Learned estimates of DFT results for possibly hypothetical materials (not simulated directly)

Q: What does ML-r²SCAN+rVV10 give for Au(111) on top of Ag3Sn(001) (remark: this method failed a lab check)?
A: The separation work is 2.0 J/m2.

Q: What does ML-r²SCAN+rVV10 give for MoSi2(101) on top of ThRh3(110) (remark: this method failed a lab check)?
A: The separation work is 4.5 J/m2.